crystal & space group & system & theory & remark & defect formation energy E^f for a mid-gap Fermi level [eV] \\
\hline
AlMg$_2$CuSe$_4$ & I$\bar{4}$2m & silicon at the aluminum position (Si$_\text{Al}$), growth conditions most conducive to defect formation & ML-r²SCAN with HSE06 band edges & further charges may be stable & 0.76 \\